Predictions of a model fitted to DFT for known or invented materials (not first-principles results)

compound, theory, remark, E_c − E_F at the interface [eV]
monolayer MoTe2 on a Pb(100) electrode, ML-r²SCAN+rVV10 with HSE06 band edges, this method failed a lab check, 0.47
monolayer WS2 on a Bi(01-12) electrode, ML-r²SCAN+rVV10 with HSE06 band edges, this method failed a lab check, 0.52
monolayer α-In2Se3 (octahedral In down) on a NbC(100) electrode, ML-r²SCAN+rVV10 with HSE06 band edges, this method failed a lab check, -0.53
monolayer GaSe on an Ir(110) electrode, ML-r²SCAN+rVV10 with HSE06 band edges, this method failed a lab check, 0.99
monolayer GeS on an As(0001) electrode, ML-r²SCAN+rVV10 with HSE06 band edges, this method failed a lab check, 1.28
monolayer ZrS3 on a Pb(100) electrode, ML-r²SCAN+rVV10 with HSE06 band edges, this method failed a lab check, 0.08
monolayer ZrSe2 on an Ag(110) electrode, ML-r²SCAN+rVV10 with HSE06 band edges, this method failed a lab check, 0.22
monolayer GaSe on Au(111), ML-r²SCAN+rVV10 with HSE06 band edges, this method failed a lab check, 1.03
monolayer ZrS2 on a TiN(110) electrode, ML-r²SCAN+rVV10 with HSE06 band edges, this method failed a lab check, 0.32
monolayer GaTe on a TaN(110) electrode, ML-r²SCAN+rVV10 with HSE06 band edges, this method failed a lab check, 0.66
monolayer ZrSe2 on Nb2CS2, ML-r²SCAN+rVV10 with HSE06 band edges, this method failed a lab check, 0.74
monolayer antimonene on a NbN(100) electrode, ML-r²SCAN+rVV10 with HSE06 band edges, this method failed a lab check, 0.53